ML-r²SCAN gives Ir₃Ni₁₄Mg₆Sr₉ in R3m a cohesive energy (E_coh) of 3.6 eV atom⁻¹. ML-r2SCAN+rVV10 predicts that Cs2CaMgAs2 in P-4m2 has a cohesive energy (E_coh) of 2.9 eV atom⁻¹. ML-r²SCAN predicts that Al₃FeIrCoHf₃ in P-6 has a cohesive energy (E_coh) of 5.8 eV atom⁻¹. ML-r²SCAN predicts that Ga₄Ni₅Zr in P2₁ has a cohesive energy (E_coh) of 4.5 eV atom⁻¹. ML-r²SCAN gives Ca₅Ba₄B₆N₁₂ in P-43m a cohesive energy (E_coh) of 5.5 eV atom⁻¹. ML-r²SCAN gives MgRu₂Sc₈ in P-4m2 a cohesive energy (E_coh) of 4.5 eV atom⁻¹. ML-r²SCAN predicts that Ba₂GeO₄ in Fddd has a cohesive energy (E_coh) of 5.4 eV atom⁻¹. ML-r²SCAN predicts that Ag₅PtSc₆ in Immm has a cohesive energy (E_coh) of 4.1 eV atom⁻¹. ML-r²SCAN predicts that LiV6Ni7 in C2/m has a cohesive energy (E_coh) of 4.6 eV atom⁻¹. ML-r²SCAN gives Mn2AlCu5N in P63/mmc a cohesive energy (E_coh) of 4.0 eV atom⁻¹. ML-r²SCAN predicts that Au₆Zn₃Al₃Mg₅Ba₄ in P3m1 has a cohesive energy (E_coh) of 3.0 eV atom⁻¹. ML-r²SCAN predicts that CoNaF₄ in C2/c has a cohesive energy (E_coh) of 4.0 eV atom⁻¹.